melt-quenched amorphous AlSiOxNy (Al:Si = 73:27, O:N = 70:30)
functional: an ML model of a learned potential
dens.: 2.90 g/cc

cubic Ga₁₂CoLa₄ (211) in Im3̄m
functional: ML-r2SCAN
surface energy σ: 0.98 J/m2

film of Nb (110) on PbWO₄ (001)
functional: ML-r²SCAN+rVV10 with HSE06 band edges
electron barrier height: 1.23 eV

melt-quenched amorphous Lu₀.₅Hf₀.₂₁Al₀.₁₅La₀.₁₄O₁.₆₀₅
functional: ML-r²SCAN with HSE06's shift
remark: a learned potential made the glass; this method failed a lab check
predicted Tauc gap: 5.46 eV